# Predictions of a model fitted to DFT for real and hypothetical materials (not simulated directly)

With ML-r2SCAN with HSE06 band edges, we obtain for the TiZn3–AlGaN2 (0001) interface (remark: this method failed a lab check) an n-type Schottky barrier of 1.06 eV. Calculations on the ErZn12–Si (110) interface with ML-r2SCAN with HSE06 band edges (remark: this method failed a lab check; 4f levels left out) yield an n-type Schottky barrier of 0.52 eV. Calculations on the YZn12–AlGaN2 (10-10) interface with ML-r2SCAN with HSE06 band edges (remark: this method failed a lab check) yield an n-type Schottky barrier of 1.97 eV. With ML-r2SCAN with HSE06 band edges, we obtain for Hf5Ag3 on CdZnTe2(001) (remark: this method failed a lab check) an n-type Schottky barrier of 0.57 eV.